Approximate values from a learned model (not simulated directly)

formula & functional & remark & work of separation W_sep [J/m²] \\
\hline
NbRu2 bilayer & ML-r2SCAN+rVV10 & this method failed a lab check & 0.392 \\
Nb2NiS6 bilayer & ML-r2SCAN+rVV10 & this method failed a lab check & 0.340 \\
YReTe4 bilayer & ML-r2SCAN+rVV10 & this method failed a lab check & 0.333 \\
FeI3 bilayer & ML-r2SCAN+rVV10 & this method failed a lab check & 0.215 \\
RhZnTe4 bilayer & ML-r2SCAN+rVV10 & this method failed a lab check & 0.611 \\
PdTeSe bilayer & ML-r2SCAN+rVV10 & this method failed a lab check & 0.597 \\
bilayer PbO & ML-r2SCAN+rVV10 & this method failed a lab check & 0.352 \\
PbBi2As4 bilayer & ML-r2SCAN+rVV10 & this method failed a lab check & 0.371 \\
TaWTe4 bilayer & ML-r2SCAN+rVV10 & this method failed a lab check & 0.370 \\
MnGa2S4 bilayer & ML-r2SCAN+rVV10 & this method failed a lab check & 0.298 \\
GaSiTe bilayer & ML-r2SCAN+rVV10 & this method failed a lab check & 0.255 \\
V2NiSe4 bilayer & ML-r2SCAN+rVV10 & this method failed a lab check & 0.375 \\
bilayer ThSe3 & ML-r2SCAN+rVV10 & this method failed a lab check & 0.277 \\
TiOBr bilayer & ML-r2SCAN+rVV10 & this method failed a lab check & 0.232 \\
MoCu2Se4 bilayer & ML-r2SCAN+rVV10 & this method failed a lab check & 0.316 \\
bilayer CoO & ML-r2SCAN+rVV10 & this method failed a lab check & 0.466 \\
CoSbTe3 bilayer & ML-r2SCAN+rVV10 & this method failed a lab check & 0.423 \\
bilayer SnBr4O12 & ML-r2SCAN+rVV10 & this method failed a lab check & 0.456 \\
NiGa2Se4 bilayer & ML-r2SCAN+rVV10 & this method failed a lab check & 0.272 \\
NbCrS4 bilayer & ML-r2SCAN+rVV10 & this method failed a lab check & 0.339 \\
CdGaCl4 bilayer & ML-r2SCAN+rVV10 & this method failed a lab check & 0.181 \\
bilayer Ta2CuTe6 & ML-r2SCAN+rVV10 & this method failed a lab check & 0.358 \\
Ta2AgSe4 bilayer & ML-r2SCAN+rVV10 & this method failed a lab check & 0.400 \\
bilayer Nb2BiTe2 & ML-r2SCAN+rVV10 & this method failed a lab check & 0.392 \\
NbTe3 bilayer & ML-r2SCAN+rVV10 & this method failed a lab check & 0.409 \\
FeBr2 bilayer & ML-r2SCAN+rVV10 & this method failed a lab check & 0.214 \\
bilayer Bi3Te4 & ML-r2SCAN+rVV10 & this method failed a lab check & 0.332 \\
La2N bilayer & ML-r2SCAN+rVV10 & this method failed a lab check & 0.399 \\
MoCl2 homobilayer (parent space group 160) & ML-r2SCAN+rVV10 & this method failed a lab check & 0.208 \\
bilayer MnPS3 & ML-r2SCAN+rVV10 & this method failed a lab check & 0.247 \\
MnTe2 bilayer & ML-r2SCAN+rVV10 & this method failed a lab check & 0.384 \\
bilayer TaIrSe4 & ML-r2SCAN+rVV10 & this method failed a lab check & 0.340 \\